Calculated results with some random noise added

approximate HSE06 gives a complex of a vacant O site and a H_i interstitial in polar orthorhombic HfO2 (Pca21) (remark: the atom fills the vacancy) a ε(+3/+1) − E_V of 2.29 eV.